These calculated values have been blurred a little, so none is exact.

With approximate r2SCAN, the segregation energy (from the interior of Al0.5Ga0.5As) for bismuth substituted for arsenic at the interface of Al<sub>0.5</sub>Ga<sub>0.5</sub>As grown on GaAs(001) (0.78×10¹⁴ per cm²) is about -0.3 eV.
Approximate r2SCAN predicts the segregation energy (from the interior of Ge) for magnesium occupying Ge or Si lattice sites at the interface of germanium on (110)-oriented silicon (1.59×10¹⁴ per cm²) to be about 0.04 eV.
The approximate r2SCAN prediction for the segregation energy (from the interior of GaAs) of indium substituted for aluminum or gallium at the interface between Al<sub>0.25</sub>Ga<sub>0.75</sub>As and the GaAs(001) substrate (0.78×10¹⁴ per cm²) is -0.06 eV.
When substitutional Al on Ge or Si sites at the Si<sub>0.5</sub>Ge<sub>0.5</sub>/Si(111) interface (1.95×10¹⁴ per cm²) (remark: the alloy is an ordered stand-in) is treated with approximate r2SCAN, the segregation energy (from the interior of Si) is -0.33 eV.
The approximate r2SCAN result for the segregation energy (from the interior of In0.5Ga0.5P) of antimony substituted for phosphorus at the interface of In<sub>0.5</sub>Al<sub>0.5</sub>P grown on In<sub>0.5</sub>Ga<sub>0.5</sub>P(001) (1.55×10¹⁴ per cm²) is about 0.00 eV.
In the case of tellurium substituted for arsenic or phosphorus at the interface between In<sub>0.5</sub>Ga<sub>0.5</sub>As and the InP(001) substrate (1.43×10¹⁴ per cm²), the segregation energy (from the interior of InP) from approximate r2SCAN is about -0.06 eV.
Approximate r2SCAN predicts the segregation energy (from the interior of Si) for substitutional C on Ge or Si sites at the Si<sub>0.75</sub>Ge<sub>0.25</sub>/Si(110) interface (1.19×10¹⁴ per cm²) (remark: the alloy is an ordered stand-in) to be -0.03 eV.
For the segregation energy (from the interior of Si0.5Ge0.5) for the Si<sub>0.5</sub>Ge<sub>0.5</sub>/Ge(001) heterojunction with Na incorporated interstitially at the interface (1.55×10¹⁴ per cm²) (remark: the alloy is an ordered stand-in), the approximate r2SCAN value is about 0.01 eV.
For Fe in place of Ga or In at the interface of In0.25Ga0.75As on GaAs(001) (1.56×10¹⁴ per cm²), approximate HSE06 gives the segregation energy (from the interior of In0.25Ga0.75As) as about 0.0 eV.
System: manganese substituted for aluminum or gallium at the interface between AlAs and the GaAs(001) substrate (1.56×10¹⁴ per cm²); functional: approximate r2SCAN; segregation energy (from the interior of AlAs): -0.06 eV.
The approximate HSE06 result for the segregation energy (from the interior of AlAs) of an interstitial fluorine atom at the interface of AlAs grown on (001)-oriented GaAs (1.56×10¹⁴ per cm²) is about -0.17 eV.
Going by approximate r2SCAN, the segregation energy (from the interior of Si0.25Ge0.75) for the Cu interstitial at the interface between the Ge layer and the underlying Si<sub>0.25</sub>Ge<sub>0.75</sub>(001) (1.59×10¹⁴ per cm²) (remark: another sort of site lies lower; the alloy is an ordered stand-in) should be about 0.0 eV.
For a system consisting of carbon substituted for arsenic at the interface of Al<sub>0.5</sub>Ga<sub>0.5</sub>As grown on GaAs(001) (1.56×10¹⁴ per cm²), the approximate r2SCAN segregation energy (from the interior of GaAs) is -0.24 eV.
Question: For Si in place of Ga or In at the interface of In0.25Ga0.75As on GaAs(001) (1.56×10¹⁴ per cm²), what is the segregation energy (from the interior of In0.25Ga0.75As) in approximate r2SCAN? Answer: about 0.00 eV.
When Te in place of Ge or Si at the interface of Si on Si0.75Ge0.25(001) (1.66×10¹⁴ per cm²) (remark: the alloy is an ordered stand-in) is treated with approximate HSE06, the segregation energy (from the interior of Si0.75Ge0.25) is about -0.04 eV.
The entry for the Cu interstitial at the interface between the Ge layer and the underlying Si<sub>0.25</sub>Ge<sub>0.75</sub>(001) (1.59×10¹⁴ per cm²) (remark: another sort of site lies lower; the alloy is an ordered stand-in) records the approximate HSE06 segregation energy (from the interior of Si0.25Ge0.75) as about 0.01 eV.
